Machine-learning estimates, not calculations

Crystal  Functional  Remark  W$_{sep}$ [J/m^2]
P63/mmc Co(10-11) on R-3c Ga2O3(0001)  estimated r2SCAN+rVV10  this method failed a lab check: work of separation  1.68
Fm$\bar{3}$m HfN (100)/R$\bar{3}$m Y$_2$C (0001)  estimated r2SCAN+rVV10  -  1.82
Fm$\bar{3}$m PbS (100)/Pnma YF$_3$ (010)  estimated r2SCAN+rVV10  -  0.34
P6$_3$/mmc Ti (10$\bar{1}$0)/Cmcm BaZnOS (110)  estimated r2SCAN+rVV10  this method failed a lab check: work of separation  3
Pm$\bar{3}$n Nb$_3$Sn (100)/Cmcm InPO$_4$ (112)  estimated r2SCAN+rVV10  this method failed a lab check: work of separation  2.13
P6/mmm NbAu$_2$ (10$\bar{1}$0)/R$\bar{3}$m Y$_2$C (10$\bar{1}$4)  estimated r2SCAN+rVV10  -  3
Al$_2$SiO$_5$ (101)–Os (0001) interface  estimated r2SCAN+rVV10  this method failed a lab check: a work of adhesion's change between two substrates  1.05
I4/mcm Ta$_2$B (001)/Im$\bar{3}$ IrP$_3$ (100)  estimated r2SCAN+rVV10  this method failed a lab check: work of separation  4.33
F$\bar{4}$3m CdS (100)/Pa$\bar{3}$ RuS$_2$ (100)  estimated r2SCAN+rVV10  -  1.07
Pm-3m TmMg(110) on F-43m ZnS(100)  estimated r2SCAN+rVV10  this method failed a lab check: work of separation  2.16
P4/nmm SnO (001)/R$\bar{3}$m RbTmS$_2$ (10$\bar{1}$1)  estimated r2SCAN+rVV10  -  0.3
I4/mmm Y$_2$BiO$_2$ (001)/I4/mmm MoSi$_2$ (001)  estimated r2SCAN+rVV10  -  2.7
P63/mmc Ti2GaN(0001) on F-43m AlP(110)  estimated r2SCAN+rVV10  this method failed a lab check: work of separation  3.08
Fd$\bar{3}$m MgCu$_2$ (111)/R$\bar{3}$m Ba$_3$P$_2$O$_8$ (0001)  estimated r2SCAN+rVV10  this method failed a lab check: work of separation  0.4
I4/mcm CoSn2(101) on Pnma NiSi(001)  estimated r2SCAN+rVV10  -  1.92
R-3c FeBO3(0001) on R-3c InBO3(10-14)  estimated r2SCAN+rVV10  -  0.74
baddeleyite-type ZrO$_2$ (111)–Ga (010) interface  estimated r2SCAN+rVV10  this method failed a lab check: a work of adhesion's change between two substrates  0.69
Pm$\bar{3}$m NdHg (100)/Pnma SrTa$_2$O$_6$ (100)  estimated r2SCAN+rVV10  this method failed a lab check: work of separation  1.65
I4/mmm WSi$_2$ (001)/R$\bar{3}$m KPrTe$_2$ (10$\bar{1}$4)  estimated r2SCAN+rVV10  this method failed a lab check: work of separation  0.98
Pm$\bar{3}$m ThRh$_3$ (111)/Fm$\bar{3}$m PaN (111)  estimated r2SCAN+rVV10  -  4.66
I4/mmm ZrH$_2$ (101)/Pm$\bar{3}$m Pd$_3$Sn (100)  estimated r2SCAN+rVV10  -  3.19
P6$_3$/mmc RhTe (10$\bar{1}$0)/P6$_3$/mmc Nd (0001)  estimated r2SCAN+rVV10  -  2.51
Pmmn Cu3Sn(001) on Cmcm YGe(010)  estimated r2SCAN+rVV10  -  2.17
C2/m Ta$_2$Te$_3$ (20$\bar{1}$)/Fm$\bar{3}$m Ir (111)  estimated r2SCAN+rVV10  -  1.32
P6$_3$/mmc Ho (0001)/P$\bar{1}$ Fe$_3$Al$_2$Si$_3$ (001)  estimated r2SCAN+rVV10  this method failed a lab check: work of separation  3.39
Fm$\bar{3}$m HoAs (100)/C2/m CuAl (001)  estimated r2SCAN+rVV10  -  1.79
I$\bar{4}$2d AgGaSe$_2$ (110)/I$\bar{4}$2d MgSiAs$_2$ (110)  estimated r2SCAN+rVV10  -  1.23
I4$_1$/amd YSi$_2$ (001)/I4/mmm PbF$_4$ (001)  estimated r2SCAN+rVV10  this method failed a lab check: work of separation  4.55
Pm$\bar{3}$m ScPt$_3$ (111)/Fd$\bar{3}$m ScNi$_2$ (111)  estimated r2SCAN+rVV10  -  4.09
P$\bar{3}$m1 Ni$_2$In$_3$ (10$\bar{1}$0)/I4/m Ga$_2$Te$_5$ (121)  estimated r2SCAN+rVV10  this method failed a lab check: work of separation  1.32
P6/mmm NbB$_2$ (10$\bar{1}$1)/Immm Ti$_3$B$_4$ (001)  estimated r2SCAN+rVV10  -  3.74
Pm$\bar{3}$m YPt$_3$ (110)/Fd$\bar{3}$m CoCr$_2$O$_4$ (100)  estimated r2SCAN+rVV10  this method failed a lab check: work of separation  3.11